Estimates, from a fitted model

# ML-estimated elastic constant C33 [GPa]; ML-estimated volume modulus [GPa]
CaBe3O4, 254 139
SrCr2Ag2O8, 98 59
CrF8, 30.4 11.7
Ta3B, 413 255
TlBF6, 45.5 17.5
MnSi2, 349 152
Nd2Pd2Pt, 158 101
GeGa2, 113 63
Mg0.99Mn0.01O2H2 (space group P-3m1), 48.9 41.0
HReS4, 24.8 16.6
DyCo2B2C, 316 188
Al2TeSe4, 80 23.4
CsV(HO2)2, 35.9 22.1
Sr3GeB3HO9, 118 70
Li2SnMo3O8, 201 119
Si0.9Ge0.1C, 509 216
Zn3Co3As2P3, 206 119
CeC3, 179 92
CsB2, 76 35.9
WNi7, 345 223
Sm0.95Ho0.05, 64 37.4
SrBaZr2N4, 179 108
Ca0.005Mg0.058Zr0.063Al0.874N, 324 186
CaTiCo3N5, 279 150
B2ErSiNi2, 291 176
Sr17Lu16Cu8Pt4S57, 109 66
TeO (space group P6_3/mmc, #194), 83 36.3
Y3Ta2Se2N5 (space group I4/mmm, #139), 224 138
Ba3V2Br2F14, 61 35.7
NbP2, 311 181
Na2NiH4, 77 25.4
Li2TiN2, 202 104